Approximate values from a learned model (not calculations).

Within ML-r2SCAN, Hf6Mg3Ga3Cu4Pd8 (P4/nmm) is found to have a rigidity modulus of 47 GPa.